C24H18Cl4Ti2O8 (P-1, No. 2)
functional: ML-r2SCAN+rVV10
estimated smallest valence-to-conduction band separation at the same k-point: 1.83 eV

Er2AsH2Cl (P-3m1, No. 164)
functional: ML-r2SCAN
remark: 4f levels left out
estimated smallest valence-to-conduction band separation at the same k-point: 1.60 eV

Ge16Pb8S21O3 (C2/c)
functional: ML-HSE06
estimated smallest valence-to-conduction band separation at the same k-point: 1.97 eV

KCu2YB2S6 (P-3, No. 147)
functional: ML-HSEsol
estimated smallest valence-to-conduction band separation at the same k-point: 2.99 eV

Nb4P2O13 (C2, No. 5)
functional: ML-r2SCAN
estimated smallest valence-to-conduction band separation at the same k-point: 0.86 eV

Cs2CeAg2Te4 (C2/m, No. 12)
functional: ML-HSE06
estimated smallest valence-to-conduction band separation at the same k-point: 0.88 eV

TiPtS4 (Cmc21)
functional: ML-r2SCAN+D4
estimated smallest valence-to-conduction band separation at the same k-point: 0.57 eV

Y3TaO7 (P1)
functional: ML-r2SCAN+U
estimated smallest valence-to-conduction band separation at the same k-point: 4.30 eV